Rough figures, taken from calculations and perturbed at random

ZnO in P63mc, mobile interstitial Ga [+3], wurtzite
functional: approximate r2SCAN
remark: In r2SCAN a form with the displaced host atom further from the guest, or the host further rearranged, lies up to 0.3 eV below the lowest compact form
activation energy for migration (within the (0 0 1) plane): 1.03 eV

GeO2 in P42/mnm, vacancy-mediated Al diffusion, rutile, on Ge's site, paired with a vacancy of Ge, charge -5
functional: approximate r2SCAN
remark: The guest and the vacancy have formal charges of one sign, so they may repel, and be kept together only by the definition
hopping barrier for long-range diffusion (along [1 -1 0]): 2.98 eV

silicon, interstitial Sn atom, q = 0
functional: approximate r2SCAN
remark: In r2SCAN a form with the displaced host atom further from the guest, or the host further rearranged, lies up to 0.1 eV below the lowest compact form
diffusion barrier (in all three dimensions): 0.61 eV

BeO in P63mc, mobile interstitial Li [+1], wurtzite
functional: approximate r2SCAN
migration barrier (within the (0 0 1) plane): 1.12 eV

SiC in P63mc, Hf_i in the 0 charge state, 4H
functional: approximate r2SCAN
remark: The lowest form's or the saddle's largest moves, in the smaller cell and then in HSE06, add up to over 0.8 Å, so HSE06's value is less sure
migration enthalpy (within the (0 0 1) plane): 2.19 eV

MoS2, Zn in interstitial configuration [+2], bulk 2H
functional: approximate HSE06
migration barrier (within the (0 0 1) plane): 0.84 eV

CdTe in F-43m, F migration by the interstitial mechanism, zinc-blende, charge -1
functional: approximate r2SCAN
migration barrier (in all three dimensions): 0.87 eV

Si2N2O in Cmc21, F_N–V_N complex in charge state +3, orthorhombic
functional: approximate r2SCAN
remark: r2SCAN's barrier changed by -0.31 eV from the smaller supercell to the larger, so it may not be converged in the cell's size; The guest and the vacancy have formal charges of one sign, so they may repel, and be kept together only by the definition; At the highest saddle the closed shell isn't the lowest electronic state
diffusion barrier (along [0 1 0]): 4.72 eV

GaN, Cl in interstitial configuration in charge state -1, wurtzite
functional: approximate r2SCAN
hopping barrier for long-range diffusion (within the (0 0 1) plane): 1.05 eV

In2O3 in Ia-3, Sc_In–V_In pair carrying total charge -3, bixbyite
functional: approximate HSE06
hopping barrier for long-range diffusion (in all three dimensions): 2.57 eV